{"formula": "monoclinic Pd8AuSe2", "sg": "Cm", "xc": "ML-r2SCAN meta-GGA", "remark": "without LO-TO splitting", "highest Γ-point phonon frequency [cm-1]": 227}
{"formula": "CsSbO(OH)4", "sg": "P-1", "xc": "ML-r2SCAN meta-GGA", "remark": "without LO-TO splitting", "highest Γ-point phonon frequency [cm-1]": 3761}
{"formula": "triclinic K2LiPO4", "sg": "P1", "xc": "ML-r2SCAN meta-GGA", "remark": "without LO-TO splitting", "highest Γ-point phonon frequency [cm-1]": 1071}
{"formula": "cubic Cu2MnTe2", "sg": "F-43m", "xc": "ML-r2SCAN+rVV10", "remark": "without LO-TO splitting", "highest Γ-point phonon frequency [cm-1]": 188}
{"formula": "cubic Li3AcN2", "sg": "Ia-3", "xc": "ML-r2SCAN meta-GGA", "remark": "without LO-TO splitting", "highest Γ-point phonon frequency [cm-1]": 595}
{"formula": "tetragonal Ag2MnGeS4", "sg": "I-42m", "xc": "ML-r2SCAN meta-GGA", "remark": "without LO-TO splitting", "highest Γ-point phonon frequency [cm-1]": 371}
{"formula": "orthorhombic Ca2HfO4", "sg": "Pbam", "xc": "ML-r2SCAN meta-GGA", "remark": "without LO-TO splitting", "highest Γ-point phonon frequency [cm-1]": 658}
{"formula": "monoclinic RbSb2F7", "sg": "P21/c", "xc": "ML-r2SCAN+rVV10", "remark": "without LO-TO splitting", "highest Γ-point phonon frequency [cm-1]": 573}
{"formula": "triclinic Ba3Dy2In2P2O14", "sg": "P-1", "xc": "ML-r2SCAN meta-GGA", "remark": "without LO-TO splitting", "highest Γ-point phonon frequency [cm-1]": 995}
{"formula": "rhombohedral FeCuSeF9", "sg": "R-3", "xc": "ML-r2SCAN+U", "remark": "without LO-TO splitting", "highest Γ-point phonon frequency [cm-1]": 564}
{"formula": "rhombohedral HfNiPdAl", "sg": "R3m", "xc": "ML-r2SCAN meta-GGA", "remark": "without LO-TO splitting", "highest Γ-point phonon frequency [cm-1]": 303}
{"formula": "MnO2", "sg": "P21/c", "xc": "ML-r2SCAN meta-GGA", "remark": "without LO-TO splitting", "highest Γ-point phonon frequency [cm-1]": 765}